Properties predicted by machine learning (not first-principles results)

Compound & Symmetry & System & Method & Formation energy E_f [eV] \\
\hline
VTcN4H4 & Pm, monoclinic & neutral v_{V} center, vanadium chemical potential at its upper limit & ML-r²SCAN+rVV10 & 5.08 \\
HgZn3Te4 & P-43m, cubic & neutral V_{Zn} center, zinc chemical potential at its upper limit & ML-r²SCAN+rVV10 & 2.20 \\
RaGaH5 & P21, monoclinic & neutral V_{H} center, hydrogen chemical potential at its upper limit & ML-DFT-r2SCAN & 0.99 \\
CuVO4 & Pbcn, orthorhombic & neutral v_{V} center, vanadium chemical potential at its upper limit & ML-DFT-r2SCAN & 11.39 \\
ScFeO3 & P-1 & neutral O vacancy, O-rich & ML-DFT-r2SCAN & 4.38 \\
Ba2Pd3Sb4 & I4/mmm, tetragonal & neutral V_{Ba} center, barium chemical potential at its upper limit & ML-DFT-r2SCAN & 4.04 \\
LuSb3O6 & P21/m, monoclinic & neutral V_{O} center, oxygen chemical potential at its upper limit & ML-r²SCAN+rVV10 & 3.53 \\
iron rhodium (FeRh) & Pm-3m, cubic & neutral V_{Rh} center, rhodium chemical potential at its upper limit & ML-DFT-r2SCAN & 1.63 \\
LaTh2Sc3Si2Ge & P-421m, tetragonal & neutral V_{Ge} center, germanium chemical potential at its upper limit & ML-DFT-r2SCAN & 3.40 \\
NaAlTi2O6 & C2/c, monoclinic & neutral V_{O} center, oxygen chemical potential at its upper limit & ML-DFT-HSE06 & 5.92 \\
La2SnO & I-42d, tetragonal & neutral V_{O} center, oxygen chemical potential at its upper limit & ML-DFT-r2SCAN & 6.60 \\
KBa7Sc4Nb4O24 & P-4m2, tetragonal & neutral V_{O} center, oxygen chemical potential at its upper limit & ML-DFT-r2SCAN & 0.13 \\
MgFe4Sn6 & I-42m & neutral Fe vacancy, Fe-rich & ML-DFT-r2SCAN & 0.20 \\
ZnInAl4As5Te & Pmc21, orthorhombic & neutral V_{In} center, indium chemical potential at its upper limit & ML-r²SCAN+rVV10 & 3.61 \\
CaLaGa3S7 & P21, monoclinic & neutral V_{La} center, lanthanum chemical potential at its upper limit & ML-DFT-r2SCAN & 9.41 \\
LaRh2Si2 & I4/mmm & neutral La vacancy, La-rich & ML-DFT-r2SCAN & 4.17 \\
CsBaTaWO6 & F-43m, cubic & neutral V_{O} center, oxygen chemical potential at its upper limit & ML-DFT-PBEsol & 6.42 \\
scandium(III) selenide (Sc2Se3) & Fddd, orthorhombic & neutral V_{Se} center, selenium chemical potential at its upper limit & ML-r²SCAN+rVV10 & 3.85 \\
Ag3Sb2F18 & P21/c, monoclinic & neutral V_{Ag} center, silver chemical potential at its upper limit & ML-DFT-r2SCAN & 5.39 \\
La3CBr5 & P-1, triclinic & neutral V_{La} center, lanthanum chemical potential at its upper limit & ML-r²SCAN+rVV10 & 2.84 \\
Ta4PtSi & P4/mcc & neutral Ta vacancy, Ta-rich & ML-DFT-r2SCAN & 3.01 \\
MgAl2SnP4 & I-42m & neutral P vacancy, P-rich & ML-DFT-r2SCAN & 3.08 \\
zinc ultraphosphate (ZnP4O11) & P21/c, monoclinic & neutral V_{O} center, oxygen chemical potential at its upper limit & ML-r²SCAN+U & 3.72 \\
ErPdSn & P-62m, hexagonal & neutral V_{Pd} center, palladium chemical potential at its upper limit & ML-DFT-r2SCAN & 1.97 \\